| formula | space group | case | theory | remark | result |
|---|---|---|---|---|---|
| junction between GaP0.1875Sb0.8125 and In0.25Al0.75As grown on GaAs(001) | - | - | ML-HSE06+SOC | this method failed a lab check | VBO (GaP0.1875Sb0.8125 relative to In0.25Al0.75As) 1.26 eV |
| orthorhombic Sr4AgTmO6 | Cmcm, No. 63 | Ag vacancy defect (VAg) | ML-DD-RSH-CAM | further charges may be stable; 4f levels left out | (-/0) acceptor level above the valence band 1.28 eV |
| cubic Nb12Al17Sn8Hg7 | F-43m, No. 216 | (100) slab | ML-PBEsol | - | specific surface energy 1.20 J/m2 |
| cubic gadolinium disilicate (Gd2Si2O7) | Fd-3m, No. 227 | (110) slab | ML-r2SCAN | - | DFT-r2SCAN adsorption energy of atomic chlorine -0.28 eV |